Learned estimates of DFT results for possibly hypothetical materials

1. CrCoB [Fmmm], (010) surface: ML-RPBE RPBE-calculated oxygen adsorption energy ΔE_O* -1.16 eV